Properties predicted by machine learning for known or invented materials (not calculations):

ML-r2SCAN meta-GGA gives In2C (space group No. 3) a Fermi-level density of states of 0.243 per eV per atom. ML-r2SCAN+rVV10 predicts that Ru2Na4OCl10 (space group No. 139) (at 300 K) has a lattice thermal conductivity along [001] of 0.76 W/(m K). ML-r2SCAN meta-GGA predicts that Zn2RaS3 (space group No. 71) has a spacing of the two lowest CBs of 0.92 eV. ML-r2SCAN shifted to the HSE06 gap + spin-orbit coupling predicts that URbO3At (space group No. 11) has a photovoltaic efficiency limit of a 0.5 μm film from direct optical transitions of 22.7 %.